Surrogate-model predictions

Compound & Space group & System & Method & Result \\
\hline
cubic GaSb & - & bromine in place of one antimony atom next to niobium in place of one gallium atom & ML-predicted HSE06 & binding energy (positive if they attract) (Br_Sb(+1) + Nb_Ga(0) → Br_Sb–Nb_Ga(+1)) 0.39 eV \\
monoclinic HfO2 & - & V_Hf defect as a nearest neighbour of the La-on-Hf substitution & ML-predicted HSE06 & binding energy (attraction positive) for La_Hf(-1) + v_Hf(0) → La_Hf–v_Hf(-1) 0.97 eV \\
C & Fd-3m & one Cr atom in an interstitial position with Pt occupying one C site as its nearest neighbour & ML-predicted HSE06 & binding energy (positive if they attract) (Pt_C(0) + Cr_i(+1) → Pt_C–Cr_i(+1)) 3.34 eV \\
beta-Si3N4 & P63/m & B_Si-C_Si complex & ML-predicted HSE06 & energy released by the reaction B_Si(-1) + C_Si(-2) → B_Si–C_Si(-3) -0.6 eV \\
4H-SiC & - & first-neighbour pair formed by Na at an interstitial site and Re substituting for Si & estimated HSE06 & binding energy for all-neutral constituents 1.51 eV \\
h-BN & P63/mmc & nearest-neighbor pair of iron substituting for boron and an As_B substitution & ML-HSE06 & binding energy (Fermi level at the conduction band's bottom) 0.19 eV \\
wurtzite AlN & - & C on N's site next to Cd on Al's site & ML-estimated HSE06 & binding energy for C_N(0) + Cd_Al(-1) → C_N–Cd_Al(-1) 0.64 eV \\
β-Ga2O3 & - & one O atom in an interstitial position with interstitial C as its nearest neighbour & ML-estimated HSE06 & binding energy (attraction positive) for C_i(0) + O_i(0) → C_i–O_i(0) 2.39 eV \\
α-quartz SiO2 & P3221 & nearest-neighbor pair of a Si vacancy and substitutional Ca on the Si sublattice & ML-estimated HSE06 & neutral complex dissociation energy 4.19 eV \\
bixbyite Sc2O3 & - & single Hf atom replacing Sc paired with the Sr-on-Sc substitution at nearest-neighbour distance & ML-predicted HSE06 & binding energy of the neutral pair 4.87 eV \\
cubic GaAs & - & Hf on Ga's site next to O on As's site & estimated HSE06 & binding energy (positive if they attract) (between neutral defects) 1.63 eV \\
sphalerite (ZnS) & - & Hf on Zn's site next to Sc on Zn's site & surrogate HSE06 & binding energy evaluated at mid-gap -0.69 eV \\
rhombohedral LaAlO3 & R-3c & nearest-neighbor pair of a Cu_i interstitial and a tantalum atom occupying an aluminum site & ML-HSE06 & energy lowering upon pairing, Ta_Al(+1) + Cu_i(-1) → Ta_Al–Cu_i(0) 1.07 eV \\
zinc-blende ZnSe & - & nearest-neighbor pair of C substituting for Se and C in place of one Se atom & ML-estimated HSE06 & defect-pair binding energy for C_Se(0) + C_Se(+2) → C_Se–C_Se(+2) 2.05 eV \\
cubic BAs & F-43m & copper on the boron site next to scandium substituting for boron & ML-HSE06 & defect-pair binding energy for Cu_B(0) + Sc_B(0) → Cu_B–Sc_B(0) 0.31 eV \\
monoclinic ZrO2 & P21/c & nearest-neighbor pair of a Cl_i interstitial and Ge substituting for Zr & estimated HSE06 & pair binding energy at total charge +3 0.5 eV \\